Surrogate-model predictions

surrogate DFT-HSE06 predicts that a defect pair of a N substitutional on As and K in an interstitial position in zinc-blende gallium arsenide (F-43m) has a binding energy (positive if they attract) (N_As(0) + K_i(+1) + 2 e⁻ → N_As–K_i(-1)) of 0.18 eV.
ML-estimated DFT-HSE06 gives C on Ti's site next to Hf on Ti's site in tetragonal SrTiO3 (I4/mcm) a binding energy (positive if they attract) (C_Ti(0) + Hf_Ti(0) → C_Ti–Hf_Ti(0)) of -0.01 eV.